Neural-network predictions for real and hypothetical materials (not calculations):

At the ML-r2SCAN+rVV10 level, the (010) surface of palladium tin telluride Pd3SnTe (space group Pmmn) shows a surface energy per unit area of 0.72 J m-2.
At the ML-r2SCAN+rVV10 level, the (11-1) surface of cesium fluoride Cs2F4 (space group P21/c) shows a surface energy per unit area of 0.26 J m-2.
At the ML-r2SCAN+rVV10 level, the (011) surface of Be4 Hg8 Se5 Te10 Zn3 (space group Pm) shows a surface energy per unit area of 0.35 J m-2.
At the ML-r2SCAN+U level, the (010) surface of manganese chromium fluoride MnCrF7 (space group P-1) shows a surface energy per unit area of 0.30 J m-2.
At the ML-DFT (r2SCAN) level, the (11-2) surface of gold rhodium sulfide AuRhS2 (space group C2/c) shows a surface energy per unit area of 0.70 J m-2.
According to ML-DFT (r2SCAN), the (011) surface of lanthanum cobalt boride LaCoB4 (space group Pbam) has a surface energy per unit area of 1.71 J m-2.
At the ML-r2SCAN+rVV10 level, the (1-10) surface of Ga1 In1 S1 Se3 Zn1 (space group P1) shows a surface energy per unit area of 0.63 J m-2.
At the ML-DFT (r2SCAN) level, the (110) surface of Ca4 Si1 Te2 (space group Cc) shows a surface energy per unit area of 0.59 J m-2.